# Output of a DFT surrogate for real and hypothetical materials (not simulated directly)

1. CuZn(110) on GeO2(101) (rutile structure): ML-r2SCAN+rVV10 with HSE06 band edges electron barrier 0.61 eV
2. AgCdCsS2 in Cmme, orthorhombic: ML-r2SCAN+rVV10 electron effective mass 0.39 electron masses
3. Au2La6Rh in I4mm, tetragonal: ML-DFT (r2SCAN) shear modulus 13.8 GPa
4. KO12Pu3Rb4 in Cm, monoclinic: ML-r2SCAN+U electron effective mass 4.1 electron masses
5. amorphous SiO2/HfO2 gate stack with 75% Dy–25% Y oxide dipole layer: ML-DFT (r2SCAN) (remark: a learned potential made the glass; this method failed a lab check; the HfO2 is largely crystalline) threshold shift -0.388 V
6. GeIn14Zr in Amm2, orthorhombic: ML-DFT (r2SCAN) plasma frequency 4.90 eV
7. CoRuTa4(332) surface in I422, tetragonal: ML-DFT (r2SCAN) adsorption energy of H by r2SCAN -1.09 eV
8. C6FSr in P6_3/mmc, hexagonal: ML-DFT (r2SCAN) formation energy -0.77 eV per atom